Estimates for ideal, clean interfaces

{"compound": "SrNb2O6 (010)/ZrCoBi (110) stack", "method": "ML-predicted r²SCAN+rVV10", "work of separation (WoS) [J/m²]": 1.49}